Surrogate-model predictions

[estimated r2SCAN+rVV10] Re(10-10) [P63/mmc] on top of Mo2GaC(0001) [P63/mmc]: separation work = 5.92 J m-2